# Output of a DFT surrogate (not simulated directly)

Bi2O2S (I4/mmm), O vacancy
functional: ML-DD-RSH-CAM
remark: further charges may be stable
transition level above valence band (+1/0): 1.47 eV

a-SnO2–Ga2O3–In2O3 (77.3 mol% SnO2, 14.1 mol% Ga2O3, 8.6 mol% In2O3)
functional: ML-r2SCAN+rVV10
remark: a learned potential made the glass
Young's modulus: 128 GPa